Properties of the scandium beryllium lead bromide ScBe2Pb4Br15
ML-estimated highest phonon frequency: 355 cm⁻¹
Update: Na6SiPd3Br16 ML-estimated highest Raman-active frequency is 400 cm^-1.
Caption: the gadolinium tin oxide Gd2SnO5 unit cell. ML-estimated highest phonon frequency: 681 cm^-1.
The ML-estimated highest phonon frequency of the lithium lanthanum oxide LiLaO2 is 541 cm⁻¹ at ambient temperature.